{"compound": "Y3IrTi3FSi", "space_group": "P-6", "method": "ML-r²SCAN", "lateral contraction ratio ν": 0.287}
{"compound": "cesium tetrafluoromanganate(II)", "space_group": "I4/mmm, No. 139", "method": "ML-r2SCAN+U", "valence-band separation Ev1 − Ev2 within the VBM spin channel [eV]": 0.073}
{"compound": "MgZnNiMnGe4O12", "space_group": "P1", "method": "ML-r2SCAN+U", "valence-band separation Ev1 − Ev2 within the VBM spin channel [eV]": 0.096}
{"compound": "RaCs6Cl8", "space_group": "Fm-3m, No. 225", "method": "ML-r2SCAN+rVV10 shifted to the HSE06 gap", "long-wavelength refractive index": 1.556}
{"compound": "Al2RhLi", "space_group": "Fm-3m, No. 225", "method": "ML-r²SCAN", "volumetric mass density [g/cc]": 5.13}
{"compound": "RhAlO2", "space_group": "P6_3/mmc, No. 194", "method": "ML-r²SCAN", "ratio of absorption cross-section to particle volume for a small sphere suspended in water at wavelengths of 400 to 700 nm [μm²/μm³]": 38.6}
{"compound": "AuRu2RbFr2F12", "space_group": "P6_3mc, No. 186", "method": "ML-r²SCAN", "vib. free energy (298 K) [meV/atom]": -15}
{"compound": "Ga5In6", "space_group": "Immm", "method": "ML-r²SCAN", "compressional wave velocity [km s⁻¹]": 2.88}